Learned estimates of DFT results

[ML-HSE06 + SOC] AlGaN (Al fraction 0.1875)/InGaN (In fraction 0.125) heterojunction, pseudomorphic on AlN(0001) (remark: this method failed a lab check): conduction band step from the first layer to the second layer = -0.6 eV
[ML-HSE06 + SOC] InAlAs (In fraction 0.875)/Ge heterojunction, pseudomorphic on GaAs(110) (remark: this method failed a lab check): conduction band step from the first layer to the second layer = 0.3 eV